| crystal | space group | system | functional | remark | result |
|---|---|---|---|---|---|
| Sr2HfO4 | Pbam | O migration by the vacancy mechanism, charge: -2, path: the easiest | ML-r²SCAN on a learned potential's paths | - | migration barrier E_m 0.72 eV |
| Ni40Pt20P40 glass | - | - | ML-r2SCAN | a learned potential made the glass | formation energy relative to the pure elements -0.35 eV per atom |
| ordered Zn0.5Cd0.5S2 | C2/m | - | ML-DD-r²SCANH with spin-orbit coupling | - | predicted band gap 2.25 eV |
| interface between Al0.7Mg0.3O0.98N0.25 and ML molybdenum disulfide | - | - | ML-r²SCAN with hybrid band edges | a learned potential made the glass; this method failed a lab check | electron tunneling barrier 2.42 eV |
| β-Ga2O3/β-Al1.25Ga0.75O3 on β-Al0.75Ga1.25O3(010) | - | - | an ML model of a dielectric-dependent hybrid with spin–orbit coupling | this method failed a lab check | barrier height for electrons going from β-Ga2O3 to β-Al1.25Ga0.75O3 1.36 eV |
| interface between Hf2La2O7 and gallium arsenide | - | - | ML-r²SCAN with hybrid band edges | a learned potential made the glass; this method failed a lab check | electron tunneling barrier 2.09 eV |
| amorphous Sc47Si46Sr7 oxynitride with 37% N | - | - | an ML model of a learned potential | - | density (d) 3.40 g/cc |
| Re2P contact to silicon (110) | - | - | ML-r2SCAN | - | interfacial energy per unit area (γ_int) 1.16 J/m² |